Note: every value here is a machine-learned estimate of the named method's result; none was calculated or measured. Some random noise has been added.

The ML-predicted r2SCAN data give the interface segregation energy (referenced to the dopant inside the semiconductor, negative if the best interface site attracts it) for one C atom in place of a host Si atom placed at the FeB4-on-Si(110) interface (remark: an idealized interface) as about -0.8 eV.
In this work, the full dissociation energy (cost of separating the cluster into a vacancy and individual dopants, all neutral) for the vacancy-centred Sn3AsV cluster in Si at the ML-predicted HSE06 level is about 4.09 eV.
[ML-predicted HSE06] The pair dissociation energy (energy needed to split the neutral pair into isolated neutral defects) for SrTiO3 with the Br-on-O substitution sitting right next to N at an interstitial site is 2.5 eV.
For an interstitial C atom and substitutional Ni on the Ti site on neighbouring sites in rutile TiO2 (remark: all defects neutral), the ML-predicted HSE06 pairwise binding energy is 2.25 eV.
With the ML-predicted r2SCAN functional, the work of separation for ZrO2(210) (polar orthorhombic hafnia structure) coated with Hf(0001), with a sheet density of 5.2e14 C atoms per cm² at the boundary (remark: not checked against measurements) works out to 1.4 J/m2.
Within the ML-predicted r2SCAN approximation, the interface segregation energy for the Sb-on-Si substitution at the Mn5Ge3/SiGe(110) interface (remark: an idealized interface) takes the value -1.0 eV.
